| Compound | Space group | System | Method | Remark | Result |
|---|---|---|---|---|---|
| CrIrCl6 | C2 | - | ML-hybrid DFT (HSE06) | - | high-frequency dielectric constant 4.11 |
| amorphous Al46B39Hf11P4 oxide | - | - | ML-r2SCAN+rVV10 | a learned potential made the glass | ρ 3.53 g/cm³ |
| ZnHo2 | Pnma, No. 62 | (010)-oriented surface | ML-DFT (PBEsol) | - | vacuum work function 3.48 eV |
| CaZrSi | P-6m2 | - | ML-DFT (PBEsol) | - | estimated E_gap 0.00 eV |
| Ge0.90625Si0.09375–Ge0.53125Si0.46875 heterointerface, coherently strained to (110)-oriented Si | - | - | ML-HSE06 + spin-orbit coupling | this method failed a lab check | VBO (Si0.09375Ge0.90625 − Si0.46875Ge0.53125) 0.42 eV |
| amorphous Ge43Sb30Sn27 oxide | - | - | ML-DFT (r2SCAN) | a learned potential made the glass | static k value 10.9 |
| PbHf3O8 | P-1, No. 2 | Mn-on-Hf substitution | ML-r2SCAN with HSE06 band edges | further charges may be stable | (-/0) acceptor level above the valence band 2.20 eV |
| Cd2RuS4 | Pnma | - | ML-r2SCAN+rVV10 | - | estimated E_gap 0.22 eV |